Estimated by a model fitted to DFT

orthorhombic GaO2H (100) deposited on cubic GeTe (100) was studied in ML-r²SCAN+rVV10, where its ideal work of separation (W_sep) equals 0.26 J/m^2.

Within ML-r²SCAN+rVV10, hexagonal Pt2Ge (10-10) deposited on t-HfO2 (100) (remark: this method failed a lab check: work of separation) is found to have an ideal work of separation (W_sep) of 1.18 J/m^2.

Within ML-r²SCAN+rVV10, HfO2 (001) [Pbca] deposited on pyroxene-type BiGaO3 (100) is found to have an ideal work of separation (W_sep) of 1.78 J/m^2.

tetragonal Mo2B (211) deposited on C49 ZrSi2 (010) was studied in ML-r²SCAN+rVV10, where its ideal work of separation (W_sep) equals 4.28 J/m^2.

anti-ThCr2Si2-type Gd2BiO2 (101) deposited on hexagonal PtSb (10-11) was studied in ML-r²SCAN+rVV10, where its ideal work of separation (W_sep) equals 1.43 J/m^2.

Within ML-r²SCAN+rVV10, tetragonal Ti4O5 (001) deposited on wurtz-stannite AgCd2GaS4 (100) (remark: this method failed a lab check: work of separation) is found to have an ideal work of separation (W_sep) of 1.34 J/m^2.

Within ML-r²SCAN+rVV10, cubic YPt3 (110) deposited on face-centered cubic Pd (100) is found to have an ideal work of separation (W_sep) of 3.88 J/m^2.

P63/mmc Ti2InN(0001) on Im-3m Na(110) was studied in ML-r²SCAN+rVV10, where its ideal work of separation (W_sep) equals 1.65 J/m^2.

the Sn-terminated Ti2SnC (0001)–Os (0001) interface was studied in ML-r²SCAN+rVV10 (remark: this method has passed no lab check, and failed one on pairs that react), where its separation work equals 3.67 J/m^2.

orthorhombic BiVO4 (010) deposited on rhombohedral Ga2O3 (01-12) was studied in ML-r²SCAN+rVV10, where its ideal work of separation (W_sep) equals 1.74 J/m^2.

cubic LuPd (111) deposited on tetragonal Pb2ZrTiO6 (110) [perovskite (100)] was studied in ML-r²SCAN+rVV10 (remark: this method failed a lab check: work of separation), where its ideal work of separation (W_sep) equals 2.48 J/m^2.

tetragonal CuAl2 (110) deposited on hexagonal CdSe (0001)A was studied in ML-r²SCAN+rVV10 (remark: this method failed a lab check: work of separation), where its ideal work of separation (W_sep) equals 1.25 J/m^2.

tetragonal TaRu (101) deposited on cubic CoSi (100) was studied in ML-r²SCAN+rVV10, where its ideal work of separation (W_sep) equals 4.34 J/m^2.

the Y-terminated YB2 (0001)–La (111) interface was studied in ML-r²SCAN+rVV10 (remark: this method has passed no lab check, and failed one on pairs that react), where its separation work equals 1.73 J/m^2.

cubic TiW (111) [bcc (111)] deposited on monoclinic BiO2 (100) was studied in ML-r²SCAN+rVV10 (remark: this method failed a lab check: work of separation), where its ideal work of separation (W_sep) equals 7.62 J/m^2.

Within ML-r²SCAN+rVV10, orthorhombic Ru5Si3 (010) deposited on cubic ScPt3 (100) is found to have an ideal work of separation (W_sep) of 4.05 J/m^2.

6H SiC(10-10) on Fm-3m MgO(100) was studied in ML-r²SCAN+rVV10, where its ideal work of separation (W_sep) equals 1.36 J/m^2.

Within ML-r²SCAN+rVV10, the V-terminated SrVO3 (001)–Sc (0001) interface (remark: this method has passed no lab check, and failed one on pairs that react) is found to have a separation work of 3.62 J/m^2.

cubic perovskite KTaO3 (110) deposited on cubic CoCr2O4 (100) was studied in ML-r²SCAN+rVV10, where its ideal work of separation (W_sep) equals 2.33 J/m^2.

Within ML-r²SCAN+rVV10, tetragonal TaRu (110) deposited on hexagonal Ru (10-10) is found to have an ideal work of separation (W_sep) of 5.8 J/m^2.

Within ML-r²SCAN+rVV10, B35 CoSn (10-10) deposited on orthorhombic AlGaN2 (010) [wurtzite (10-10)] (remark: this method failed a lab check: work of separation) is found to have an ideal work of separation (W_sep) of 1.93 J/m^2.

orthorhombic GeS (100) deposited on cubic CdSe (110) was studied in ML-r²SCAN+rVV10, where its ideal work of separation (W_sep) equals 0.31 J/m^2.

Within ML-r²SCAN+rVV10, cubic MgAl2O4 (100) deposited on tetragonal Sr3Ti2O7 (001) is found to have an ideal work of separation (W_sep) of 1.78 J/m^2.

Within ML-r²SCAN+rVV10, 3C-Ag (100) deposited on cubic TbNiSb (100) (remark: this method failed a lab check: work of separation) is found to have an ideal work of separation (W_sep) of 1.88 J/m^2.

body-centered cubic Ra (110) deposited on hexagonal Mg (0001) was studied in ML-r²SCAN+rVV10, where its ideal work of separation (W_sep) equals 0.89 J/m^2.

R-3 Te4O9(0001) on P-3m1 SnS2(0001) was studied in ML-r²SCAN+rVV10, where its ideal work of separation (W_sep) equals 0.22 J/m^2.

cubic SrMg (110) deposited on cubic spinel ZnAl2S4 (110) was studied in ML-r²SCAN+rVV10 (remark: this method failed a lab check: work of separation), where its ideal work of separation (W_sep) equals 1.2 J/m^2.

Within ML-r²SCAN+rVV10, P-3m1 Ag2F(10-10) on R-3m PdCoO2(01-12) is found to have an ideal work of separation (W_sep) of 1.43 J/m^2.

Within ML-r²SCAN+rVV10, P63/mmc Ru(10-11) on I-42d SiO2(110) (remark: this method failed a lab check: work of separation) is found to have an ideal work of separation (W_sep) of 1.85 J/m^2.

Within ML-r²SCAN+rVV10, the HfSi2 (101)–Cu (001) interface (remark: this method has passed no lab check, and failed one on pairs that react) is found to have a separation work of 2.96 J/m^2.

Within ML-r²SCAN+rVV10, orthorhombic Bi2SiO5 (110) deposited on α-SeO2 (100) is found to have an ideal work of separation (W_sep) of 0.43 J/m^2.

tetragonal MnGa (001) deposited on tetragonal LaCuOS (101) was studied in ML-r²SCAN+rVV10 (remark: this method failed a lab check: work of separation), where its ideal work of separation (W_sep) equals 1.84 J/m^2.